Q: What does ML-r2SCAN+rVV10 give for CdIn₂SiP₄ [#121]?
A: The average LTC at room temperature excluding isotope scattering, from r2SCAN Boltzmann transport calculations is 18.5 W/m-K.

Task: estimate the ML-HSE06 with spin–orbit coupling result for the Si₀.₆₂₅Ge₀.₃₇₅–Si₀.₈₇₅Ge₀.₁₂₅ heterointerface, (110) orientation, at the in-plane lattice constant of Ge₀.₉₀₆₂₅Sn₀.₀₉₃₇₅ (remark: this method failed a lab check).
Answer: VBM of Si₀.₆₂₅Ge₀.₃₇₅ relative to Si₀.₈₇₅Ge₀.₁₂₅ 0.12 eV

Task: estimate the ML-r2SCAN+rVV10 result for the CaS(100)/ZnO(101̄0) interface (remark: this method failed a lab check).
Answer: work per unit area to separate the interface into two free surfaces 1.03 J m⁻²

Q: What does ML-HSE06 with spin–orbit coupling give for the In₀.₈₇₅Ga₀.₁₂₅As–In₀.₁₈₇₅Al₀.₀₆₂₅Ga₀.₇₅Sb heterointerface, (001) orientation, at the in-plane lattice constant of In₀.₂₅Al₀.₇₅Sb (remark: this method failed a lab check)?
A: The CBM of In₀.₁₈₇₅Al₀.₀₆₂₅Ga₀.₇₅Sb relative to In₀.₈₇₅Ga₀.₁₂₅As is 0.79 eV.

Task: estimate the ML-hybrid DFT (HSE06) result for MnCrHfO₆ [#102].
Answer: predicted band-gap energy 1.96 eV

Q: What does ML-r2SCAN with HSE06 band edges give for FeB4 on Ge(001) (remark: this method failed a lab check)?
A: The electron barrier height is 0.58 eV.

Q: What does ML-r2SCAN+rVV10 give for amorphous Si50Hf26Ca24 oxide (remark: a learned potential made the glass)?
A: The formation energy is -3.28 eV atom⁻¹.

Task: estimate the ML-r2SCAN+rVV10 result for amorphous Al83Ti11Ta6 oxide (remark: a learned potential made the glass).
Answer: formation energy -3.23 eV atom⁻¹